Estimates from a network trained on simulations for real and hypothetical materials (not calculations)

ML-r2SCAN gives the (121) facet of C17H14ClNO2 (space group P-1, no. 2) a tensile surface stress averaged over directions of 0.12 N/m.